Crystal, Space group, Case, Theory, Remark, Result
Sb2S9, P4122, -, ML-r²SCAN+rVV10, -, energy of formation -0.09 eV per atom
Si0.47B0.31Li0.11Nb0.11O1.73 glass, -, -, ML-r²SCAN with HSE06's shift, a learned potential made the glass; this method failed a lab check, estimated Tauc gap 4.92 eV
Ca2Nd4SiTe5, "P-3m1, #164", (01-14) face, ML-RPBE, -, adsorption energy of H by RPBE -0.16 eV
PdCoO2/AlN(0001), -, -, ML-r²SCAN with HSE06 band edges, this method failed a lab check, electron barrier 3.64 eV
Nb4Al2CN, P-3m1, (01-13) surface, ML-r²SCAN, -, work function 3.91 eV
"interface of SiSn (Sn content 6.25%) with ZnSe, pseudomorphic on Si0.75Ge0.25(001)", -, -, ML-HSE06 with spin–orbit coupling, this method failed a lab check, electron barrier from the first layer into the second 0.28 eV
a-Ge0.07As0.18Te0.49Se0.26, -, -, ML-r²SCAN, a learned potential made the glass, static dielectric constant 20.4
a-La0.54Y0.46O1.5, -, -, ML-r²SCAN+rVV10, a learned potential made the glass, density 5.71 g/cm³
Pd3Te2(010) on a MgSe2(100) substrate, -, -, ML-r²SCAN+rVV10, this method failed a lab check, work of separation 0.85 J/m²
amorphous Fe83P13Ta4, -, -, ML-r²SCAN, a learned potential made the glass, density 7.87 g/cm³
Lu3Al, "P63/mmc, #194", (10-10) face, ML-r²SCAN, -, surface energy 1.20 J/m²
Sc3AsTe, "P21/m, #11", -, ML-r²SCAN+D4, -, bulk modulus 74 GPa
Hf2TiO6, "P-1, #2", -, ML-r²SCAN, -, electronic permittivity 4.91
Sr3La3Bi2N12, "Pna21, #33", -, ML-G0W0 with spin-orbit coupling, -, estimated band gap 0.95 eV
Sr2Co(SeO3)3, P-1, -, ML-r²SCAN, without LO-TO splitting, top optical phonon 846 cm⁻¹
a-SiO2/a-HfO2 (oxide layer: 75% Pm + 25% Nb), -, -, ML-r²SCAN, a learned potential made the glass; this method failed a lab check; the HfO2 is largely crystalline, threshold shift -0.404 V
"interface of AlGaAs (Al content 68.75%) with SiGe (Ge content 87.5%), pseudomorphic on InP(001)", -, -, ML-HSE06 with spin–orbit coupling, this method failed a lab check, electron barrier from the first layer into the second -0.43 eV
CaBi6V4Se20, "P-1, #2", vanadium antisite on the bismuth site, ML-HSE, further charges may be stable, transition level above valence band (+1/0) 0.36 eV
CsMgSb, "P2/c, #13", -, ML-HSE, -, estimated band gap 1.60 eV
RbHg4Ga5S12, "P1, #1", -, ML-r²SCAN, -, static permittivity 13.6
Ca9Ga3Co2Pd12Pt11, Cmcm, -, "ML-r²SCAN, from the Fermi surface", -, mean plasma frequency 2.73 eV
CsMg13GaIr2Pt3, "Cmcm, #63", (001) face, ML-r²SCAN, -, work function 2.19 eV
ordered Ba1.5Sr0.5LaSbO6, "R3, #146", -, ML-r²SCAN, -, estimated band gap 4.71 eV
LiCd2InSb4, "Pc, #7", -, ML-r²SCAN, -, mean electron mass 0.166 electron masses